K2RuOsO6 (space group R3)
functional: ML-DFT-r2SCAN
shear modulus of elasticity: 30.4 GPa